Ti₅Sn₃/4H-SiC(000-1) stack
functional: ML-r2SCAN with HSE06 band edges
remark: this method failed a lab check
electron barrier: 1.17 eV

PtIn2 on diamond(111)
functional: ML-r2SCAN with HSE06 band edges
remark: this method failed a lab check
electron barrier: 4.21 eV

YPt₂/CdZnTe₂(001) stack
functional: ML-r2SCAN with HSE06 band edges
remark: this method failed a lab check
electron barrier: 0.46 eV

CuAl/α-Ga₂O₃(0001) stack
functional: ML-r2SCAN with HSE06 band edges
remark: this method failed a lab check
electron barrier: -0.06 eV